A fitted model's guesses (not calculations)

ML-DFT-r2SCAN run on NaZn(NTe3)(TeH) (space group Pc, No. 7) finished: below-bandgap Fresnel reflectance = 0.233
ML-DFT-HSE06 run on Sb2O5 (antimony(V) oxide) (space group C2/c, No. 15) finished: below-bandgap Fresnel reflectance = 0.119
ML-DFT-HSE06 run on ordered MgSnAs0.5P1.5 (space group C2, No. 5) finished: below-bandgap Fresnel reflectance = 0.232
ML-DFT-HSE06 run on KLaSe2 (space group R-3m, No. 166) finished: below-bandgap Fresnel reflectance = 0.137
ML-r²SCAN+U and HSE06 run on NiMgF4 (space group Cmmm, No. 65) finished: below-bandgap Fresnel reflectance = 0.0354
ML-DFT-HSE06 run on ordered Mg0.5Zn0.5Se (space group Cm, No. 8) finished: below-bandgap Fresnel reflectance = 0.146
ML-r²SCAN+U run on UNi3O7 (space group R-3, No. 148) finished: below-bandgap Fresnel reflectance = 0.245
ML-DFT-HSE06 run on HfGe2Br4O16 (space group P-1) finished: below-bandgap Fresnel reflectance = 0.086
ML-DFT-HSE06 run on Zn8Co2W2O17 (space group P4/ncc) finished: below-bandgap Fresnel reflectance = 0.130
ML-DFT-HSE06 run on Pb2BiAsF4 (space group P3m1, No. 156) finished: below-bandgap Fresnel reflectance = 0.191
ML-DFT-HSE06 run on Ba4Sb3O10 (space group Cm, No. 8) finished: below-bandgap Fresnel reflectance = 0.134
ML-r²SCAN+U and HSE06 run on Ni2FeO2(AlO3) (space group Pbam) finished: below-bandgap Fresnel reflectance = 0.131
ML-DFT-HSE06 run on Ca6Lu2TiP6O26 (space group P-6, No. 174) finished: below-bandgap Fresnel reflectance = 0.0671
ML-DFT-HSE06 run on K3As (potassium arsenide) (space group P63/mmc, No. 194) finished: below-bandgap Fresnel reflectance = 0.171
ML-DFT-HSE06 run on Ca2CrNbO6 (space group Cmc21, No. 36) finished: below-bandgap Fresnel reflectance = 0.119
ML-DFT-r2SCAN run on KLaFe(CN)6 (space group P-31c) finished: below-bandgap Fresnel reflectance = 0.068